# Estimates from a network trained on simulations for materials that may not exist (not first-principles results)

| formula | space group | method | plasma frequency [eV] |
|---|---|---|---|
| Ni6ZnIn | P4/mmm | ML-DFT (r2SCAN) | 4.8 |
| Mg$_{8}$Ti$_{3}$Al$_{4}$W | P2/m, No. 10 | ML-DFT (r2SCAN) | 2.6 |
| Mg$_{3}$Cu$_{2}$Zn$_{9}$ | Immm, No. 71 | ML-DFT (r2SCAN) | 6.4 |
| Mn$_{2}$InN | Cmcm, No. 63 | ML-DFT (r2SCAN) | 2.9 |